Surrogate-model predictions

Substitutional Pt on the Ta sublattice diffusing with a Ta vacancy in TaC (Fm-3m) (rock-salt) was studied in ML-predicted r2SCAN, where its migration enthalpy equals 4.41 eV.